Estimates from a network trained on simulations for known or invented materials (not simulated directly).

We ran ML-r2SCAN meta-GGA on CaNi2Ga2 [P4/nmm] and found that its C66 is 19.2 GPa. We ran ML-r2SCAN meta-GGA on Ba$_{2}$NiPtGa$_{4}$ [P4/mbm] and found that its C66 is 27.9 GPa. We ran ML-r2SCAN meta-GGA on Mg2VFeSn8 [P-1] and found that its C66 is 24.9 GPa. When Cu$_{6}$Ni$_{10}$Ag$_{4}$O$_{35}$ [C2/c] is calculated with ML-r²SCAN+U, the C66 is 63.4 GPa. We ran ML-r2SCAN meta-GGA on DyCo2B2 [I4/mmm] and found that its C66 is 172.1 GPa. When Co$_{5}$Ir [C2/m] is calculated with ML-r2SCAN meta-GGA, the C66 is 152.3 GPa. When K6InO3 [C2/m] is calculated with ML-r2SCAN meta-GGA, the C66 is 2.6 GPa. We ran ML-r2SCAN meta-GGA on ordered Hf$_{4}$Al$_{0.6}$Ga$_{0.4}$Si [C2] and found that its C66 is 88.3 GPa. We ran ML-r²SCAN+rVV10 on C16H12Mn3N2O16 [P-1] and found that its C66 is 19.0 GPa. We ran ML-r2SCAN meta-GGA on Mn$_{7}$Ni$_{9}$ [I4/mmm] and found that its C66 is 118.8 GPa. We ran ML-r2SCAN meta-GGA on Nb$_{5}$InB$_{6}$PS$_{2}$ [Pm] and found that its C66 is 115.7 GPa. When Ta$_{4}$Ti$_{3}$ [Cm] is calculated with ML-r2SCAN meta-GGA, the C66 is 53.7 GPa. When ordered BaTe$_{0.25}$Se$_{0.75}$ [P2/c] is calculated with ML-r²SCAN+rVV10, the C66 is 20.4 GPa. We ran ML-r2SCAN meta-GGA on ZrAgGeP [P4/nmm] and found that its C66 is 84.7 GPa. When CdCoIn$_{4}$ [P2/m] is calculated with ML-r2SCAN meta-GGA, the C66 is 23.6 GPa. When V$_{6}$MoCr [P4/mmm] is calculated with ML-r2SCAN meta-GGA, the C66 is 30.5 GPa.